Estimates, from a fitted model

For each compound: ML-estimated cell parameter a [nm]; ML-estimated Debye temperature θ_D [K]
Mn1.28Fe0.72PdPt (P4/mmm) = 0.3164 317
Cr3Co3Ni3Pt (Fm-3m) = 0.3679 436
NiRh₁.₈₅Pt₀.₁₅S₄ (Fd3̄m, no. 227) = 0.985 312
NbLiC₂ (P6₃/mmc, no. 194) = 0.3231 625
Y₀.₉₇La₀.₀₃MnAsO (P4/nmm, no. 129) = 0.3975 314
Mg2Sn0.18Si0.82 (Fm-3m) = 0.669 519
Cr0.55Fe1.45As (P-62m) = 0.5656 334
La2Ir2O7 (Fd-3m) = 1.045 402
NbPrRbHO₅ (P4/nmm, no. 129) = 0.5604 326
ClO₃SbTe (P4/nmm, no. 129) = 0.657 216
Co0.48Ni0.52Sb3 (Im-3) = 0.931 262
Pd₀.₄₅Rh₀.₅₅ (Fm3̄m, no. 225) = 0.4578 391
Ta₀.₀₄Bi₀.₉₆B₂O₄F (P3₂, no. 145) = 0.699 434
Tm12Fe3.24Sn1.76 (I4/mmm) = 0.989 211
Pd₂SnNi (Fm3̄m, no. 225) = 0.4853 311
Cd2Se (P6/mmm) = 0.6188 168
Sn₀.₉₄Al₀.₀₆O₂ (P4₂/mnm, no. 136) = 0.4681 560
Ge₂Co₆B (P6̄2m, no. 189) = 0.636 406
TlLiGe (F4̄3m, no. 216) = 0.644 227
Ba₀.₈₉Mg₀.₁₁RuO₃ (Pm3̄m, no. 221) = 0.4734 376
InAlAs₂ (F4̄3m, no. 216) = 0.5859 301
LuSiS (P6̄2m, no. 189) = 0.4383 343
Ta0.92W0.08 (Im-3m) = 0.678 265
Nd₂Mg₂SrS₇ (I4/mmm, no. 139) = 0.656 314
GaAg₃S₃ (R3m, no. 160) = 1.005 173
TiHo₃SiS₇ (P6₃, no. 173) = 1.020 308
Pd₂Cd₄Ba (P4₂/mnm, no. 136) = 0.956 201
K6B2Te3H6RuF8 (R-3) = 0.984 195
Ag₃NdCl₆ (R3̄, no. 148) = 0.914 146
S₅O₄F₂₂ (I4₁/a, no. 88) = 0.728 161
Nb₀.₉₅Ti₀.₀₅Se₂ (P3̄m1, no. 164) = 0.3404 222
YPd3C0.91B0.09 (Pm-3m) = 0.4309 263